Estimated by a model fitted to DFT

crystal, method, remark, work of separation [J/m²]
cubic Ca (111) deposited on monoclinic BiVO4 (11-1), ML-estimated r²SCAN+rVV10, this method failed a lab check: work of separation, 2.78
cubic BaMoO3 (111) deposited on trigonal La2O3 (0001), ML-estimated r²SCAN+rVV10, this method failed a lab check: work of separation, 1.22